Crystal, Space group, Case, Functional, Remark, Result
bcc Mo, -, dilute-limit Cu incorporation, ML-DFT-r2SCAN, -, heat of solution from its element 1.12 eV
LiBiSiS4, "P4/nnc, #126", -, ML-HSEsol, -, electronic permittivity 6.60
CuSbAsSe, R3m, -, ML-DFT-r2SCAN, -, mean linear thermal expansion at 300 K 10.0 ppm/K
AlAgCdF6, "P-6, #174", -, ML-DFT-r2SCAN, -, predicted band gap 2.61 eV
amorphous Si55Li21Ge15Al9 oxide, -, -, ML-r2SCAN with HSE06's shift, a learned potential made the glass; this method failed a lab check, predicted Tauc gap 5.71 eV
L12 CuAu3 (100) deposited on hexagonal SrCuAs (11-20), -, -, ML-r2SCAN+rVV10 with HSE06 band edges, this method failed a lab check, electron barrier 0.53 eV
ScGa2Ge, "C2/m, #12", -, ML-DFT-r2SCAN, -, predicted band gap 0.00 eV
Bi, "R-3m, #166", dilute-limit Se incorporation, ML-r2SCAN+rVV10, -, heat of solution from its element -0.08 eV